Estimated by a model fitted to DFT

Calculations on the Ta_Hf-Ti_Hf complex in monoclinic HfO2 with estimated HSE06 (remark: shallow levels aren't counted) yield an energy of the +2/+1 transition above the valence band top of 0.11 eV.